Surrogate-model predictions

Task: estimate the ML-predicted hybrid DFT (HSE06) result for a Mg substitutional on Si complexed with a Zr substitutional on Si in β-Si3N4.
Answer: binding energy (isolated defects minus complex) for Mg_Si^0 + Zr_Si^0 + h⁺ -> (Mg_Si–Zr_Si)^+ 0.71 eV

Task: estimate the ML-predicted hybrid DFT (HSE06) result for interstitial Cl next to interstitial Co in rutile GeO2 (space group P42/mnm) (remark: shallow levels aren't counted).
Answer: (+/0) donor level above the valence band 2.68 eV